Machine-learning estimates for real and hypothetical materials (not calculations).

NiTa2O4S2 (C2) | ML-r²SCAN | J_s: 0.004 T
Ga2FeTe4(001) slab (P-42m), from the bulk band edges | ML-r²SCAN | E_vac − E_CBM: 4.77 eV
Ga4PdNiCa2 (Amm2) | ML-r²SCAN | energy of the lowest plasmon mode: 13.2 eV
La4SiPTe2 (P2/m) | ML-r2SCAN+rVV10 | Fermi-level DOS including spin-orbit effects: 0.311 per eV per atom
Y8SiIrPt2Au (P4/mmm) | ML-r²SCAN | volume-normalized absorption cross section of a small nanosphere in water (400–700 nm): 21.2 μm²/μm³
ordered HfAl0.75In0.25 (P42/mnm) | ML-r²SCAN | CIELAB lightness L*: 75.8
Ni3SbAs (P-6m2) | ML-r²SCAN | theoretical density: 8.70 g/cm^3
PtRh4Pd (P4/mmm) | ML-r²SCAN | ε_2^inter(0.5 eV): 199
Ti2ScLiO6 (Pmc21) | ML-r2SCAN shifted to the HSE06 gap | photon energy at which the direct absorption coefficient reaches 10 μm⁻¹: 5.13 eV
ScClF6 (P21) | ML-r2SCAN+rVV10 | n-type DOS effective mass: 8.3 m_0
Pd4Ag3Zn5Y8 (R-3m) | ML-r²SCAN | predicted E_g^SOC: 0.00 eV
LaSc2MgPd4 (R-3m) | ML-r²SCAN | ε_2^inter(0.5 eV): 96
AlZnPdTi (F-43m) | ML-r²SCAN | reflectance at 450 nm: 39.5 %
Mo2AlS4 (C2/c) | ML-r²SCAN | separation of the two highest valence bands in the VBM spin channel: 0.077 eV
Zr3Zn4As4 (P-4) | ML-r²SCAN | cell volume per atom: 18.6 Å^3/atom
MnMgTe2O6 (R3) | ML-r2SCAN+U | maximum atomic magnetic moment μ_max: 4.2 μB